Q: What does an ML model of a learned potential give for amorphous Se₅₄As₂₅Ge₁₂Si₉?
A: The density (d) is 3.93 g/cm3.

Task: estimate the ML-r2SCAN+rVV10 with HSE06 band edges result for an In (001)/BaF₂ (111) Schottky contact, lattice match 2 (remark: this method failed a lab check).
Answer: Ec − EF at the interface 3.11 eV

Task: estimate the ML-hybrid DFT (HSE06) result for a F substitutional on Se in ordered AgGaSe₀.₅S₁.₅ [C2] (remark: further charges may be stable).
Answer: (0/-) CTL above the VBM 1.61 eV

Task: estimate the ML-RPBE result for Ce₂Cr₂C₃(311̄) surface [C2/m].
Answer: N adsorption energy (RPBE) -1.22 eV

Task: estimate the ML-DFT (r2SCAN) result for CaGa₂H₂(011̄1) surface [P3̄m1].
Answer: workfunction 3.93 eV

Task: estimate the ML-r2SCAN with HSE06 band edges result for NbO on BAs(110) (remark: this method failed a lab check).
Answer: Ec − EF at the interface 1.68 eV

Task: estimate the ML-r2SCAN+rVV10 result for Sr₂LaAgSe₄(011) surface [P2/m].
Answer: surface energy γ 0.58 J m-2

Task: estimate the ML-DFT (r2SCAN) result for Zr₉SiTe₁₅ [P3m1].
Answer: ωp 1.76 eV

Task: estimate the ML-r2SCAN+rVV10 result for ordered AgTe₀.₅Se₀.₅ [P1].
Answer: E_f -0.02 eV/atom

Q: What does ML-HSE06 + spin-orbit coupling give for the interface of GaSb₀.₈₁₂₅As₀.₁₈₇₅ with In₀.₅₆₂₅Al₀.₁₂₅Ga₀.₃₁₂₅As on a (110) GaSb substrate (remark: this method failed a lab check)?
A: The VBO (GaAs₀.₁₈₇₅Sb₀.₈₁₂₅ − In₀.₅₆₂₅Al₀.₁₂₅Ga₀.₃₁₂₅As) is 0.50 eV.

Q: What does ML-r2SCAN with HSE06 band edges give for H in an interstitial position in Ge(TeO₃)₂ [P2₁/c] (at the defect's most favorable μ limit) (remark: further charges may be stable)?
A: The defect formation energy at mid-gap is 0.81 eV.

Q: What does ML-HSE06 + spin-orbit coupling give for GaAs/In0.0625Al0.9375As0.9375P0.0625 on InP(001) (remark: this method failed a lab check)?
A: The CBO (In₀.₀₆₂₅Al₀.₉₃₇₅As₀.₉₃₇₅P₀.₀₆₂₅ − GaAs) is 0.39 eV.

Task: estimate the ML-DFT (r2SCAN) result for Zr₃Zn₃As₄P₂S₁₈ [C2/m].
Answer: estimated bandgap 1.43 eV

Q: What does ML-hybrid DFT (HSE06) give for CaZrO₃ [Pbam]?
A: The estimated bandgap is 5.52 eV.

Task: estimate the ML-DFT (r2SCAN) result for Sr12Ca11ZnCu6Ag2 [R-3m].
Answer: estimated bandgap 0.00 eV

Task: estimate the ML-r2SCAN+rVV10 result for Sr₂Sc₂O₅ [R3̄m].
Answer: electron band mass 0.97 m_0